Surrogate-model predictions

surrogate HSE06 hybrid DFT predicts that the Na_Sn-C_O associate in α-tin monoxide has an Eb ((C_O-Na_Sn)^4+ formed from C_O^4+ + Na_Sn^1- + h⁺, positive means attraction) of 2 eV.

surrogate HSE06 hybrid DFT predicts that Pt on C's site next to a vacancy of Si in 4H-SiC (space group P63mc) has an Eb ((Pt_C-V_Si)^2+ formed from Pt_C^2+ + V_Si^0, positive means attraction) of 5.54 eV.

ML-predicted HSE06 hybrid DFT gives the Co_i-Y_Hf associate in monoclinic hafnia (space group No. 14) an Eb ((Y_Hf-Co_i)^1- formed from Y_Hf^1- + Co_i^0, positive means attraction) of 0.22 eV.

ML-HSE06 hybrid DFT predicts that the Mg_C-K_C associate in cubic diamond (carbon) (remark: shallow levels aren't counted) has a (0/1+) donor level below the conduction band of 3.71 eV.

ML-estimated HSE06 hybrid DFT gives the Fe_Ti-Cu_Ti associate in tetragonal STO (remark: shallow levels aren't counted) a (1+/2+) double donor level above the valence band of 0.31 eV.

estimated HSE06 hybrid DFT gives the P_Al-Be_Al associate in corundum (aluminum oxide) an Eb ((Be_Al-P_Al)^3+ formed from Be_Al^1+ + P_Al^2+, positive means attraction) of -0.15 eV.

surrogate r2SCAN meta-GGA gives vacancy-mediated F diffusion on the O sublattice in bixbyite scandia (q=+1) a migration barrier of 2.16 eV.

ML-predicted HSE06 hybrid DFT predicts that the Fe_i-V_Si associate in zinc-blende SiGe (ordered alloy structure) has an Eb ((V_Si-Fe_i)^2- formed from V_Si^2- + Fe_i^0, positive means attraction) of 1.43 eV.